These calculated values have been blurred a little, so none is exact.

The approximate r2SCAN+rVV10 work of separation for ZrO2(001) [P4_2/nmc] with a Ba2MgWO6(100) [Fm-3m] overlayer is 1.3 J/m².
If approximate r2SCAN+rVV10 is used for Pd(001) on W2C(111) (ζ-Fe2N structure), the resulting work of separation is 4.47 J/m².
Going by approximate r2SCAN+rVV10, the work of separation for CdTe(110) [F-43m] with a NiS(02-21) [R3m] overlayer (remark: this method failed a lab check: work of separation) should be 0.49 J/m².
Based on approximate r2SCAN+rVV10, the work of separation for a film of Re(0001) on Ca-terminated orthorhombic perovskite-structured CaSnO3(010) (remark: this method failed a lab check: a work of adhesion's change between two substrates) is estimated at about 2.03 J/m².
